Output of a DFT surrogate for known or invented materials:

We ran ML-r2SCAN on H-terminated diamond(001) with a Hf3Ge2 overlayer and found that its interface energy is 1.94 J m-2.
When PdSn4 on 4H-SiC(000-1) is calculated with ML-r2SCAN, the interface energy is 1.56 J m-2.
We ran ML-r2SCAN on gallium nitride (10-10) with a ZrNi3 overlayer and found that its interface energy is 1.06 J m-2.
We ran ML-r2SCAN on zinc selenide (001) with a Ti3Pt overlayer and found that its interface energy is 0.10 J m-2.
When diamond(110) with a MgAu overlayer is calculated with ML-r2SCAN, the interface energy is 4.38 J m-2.
We ran ML-r2SCAN on beryllium telluride (001) with a molybdenum overlayer and found that its interface energy is 1.76 J m-2.
We ran ML-r2SCAN on α-Ga2O3(0001) with a niobium monoboride overlayer and found that its interface energy is -0.12 J m-2.
We ran ML-r2SCAN on O-terminated diamond(111) with a PdCu3 overlayer and found that its interface energy is -1.33 J m-2.
When indium arsenide (001) with a magnesium overlayer is calculated with ML-r2SCAN, the interface energy is -0.39 J m-2.
When zinc oxide (000-1) with a MgAg overlayer is calculated with ML-r2SCAN, the interface energy is -2.43 J m-2.
When aluminum nitride (000-1) with a Mg2Cu overlayer is calculated with ML-r2SCAN, the interface energy is 1.55 J m-2.
When Y2C on Ge(001) is calculated with ML-r2SCAN, the interface energy is -1.14 J m-2.
We ran ML-r2SCAN on AlGaSb2(001) with an Er5Ga3 overlayer and found that its interface energy is -0.53 J m-2.
We ran ML-r2SCAN on Zr2Ni on AlN(000-1) and found that its interface energy is 1.41 J m-2.
We ran ML-r2SCAN on aluminum arsenide (110) with a hafnium overlayer and found that its interface energy is 0.04 J m-2.
We ran ML-r2SCAN on aluminum nitride (10-10) with a dimolybdenum nitride overlayer and found that its interface energy is 2.20 J m-2.
We ran ML-r2SCAN on aluminum arsenide (110) with a Ta2Co overlayer and found that its interface energy is 1.12 J m-2.
We ran ML-r2SCAN on indium arsenide (001) with a RuSb overlayer and found that its interface energy is 0.70 J m-2.
We ran ML-r2SCAN on zinc oxide (000-1) with an YCo2 overlayer and found that its interface energy is -4.28 J m-2.
We ran ML-r2SCAN on beryllium telluride (110) with a NbPt2 overlayer and found that its interface energy is 1.18 J m-2.
We ran ML-r2SCAN on indium phosphide (001) with an iridium monosilicide overlayer and found that its interface energy is 1.24 J m-2.
When AlGaN2(000-1) with a pentatitanium trisilicide overlayer is calculated with ML-r2SCAN, the interface energy is 0.27 J m-2.
We ran ML-r2SCAN on c-BN(001) with a rhenium monosilicide overlayer and found that its interface energy is 4.14 J m-2.
We ran ML-r2SCAN on HfPt3 on O-terminated diamond(001) and found that its interface energy is -1.58 J m-2.
We ran ML-r2SCAN on F-terminated diamond(001) with a nickel disilicide overlayer and found that its interface energy is -2.99 J m-2.
We ran ML-r2SCAN on AlGaN2(000-1) with a Ta5B6 overlayer and found that its interface energy is 1.49 J m-2.
When RhBi on β-Ga2O3(010) is calculated with ML-r2SCAN, the interface energy is 1.60 J m-2.
We ran ML-r2SCAN on boron arsenide (001) with a gallium overlayer and found that its interface energy is 0.57 J m-2.
We ran ML-r2SCAN on Sc3RuC4 on Ga2AsSb(001) and found that its interface energy is -0.19 J m-2.
We ran ML-r2SCAN on c-BN(001) with an Au3Cu overlayer and found that its interface energy is 4.88 J m-2.
We ran ML-r2SCAN on YGa2 on ZnTe(001) and found that its interface energy is 0.00 J m-2.
We ran ML-r2SCAN on La4Rh3 on O-terminated diamond(111) and found that its interface energy is -5.29 J m-2.